Predictions of a model fitted to DFT for real and hypothetical materials:

We ran ML-r²SCAN on Y6Ir2Se [P21/c] and found that its magnetization is 0.033 T. We ran ML-r²SCAN on Ag2La8MnNi2 [No. 107] and found that its magnetization is 0.034 T.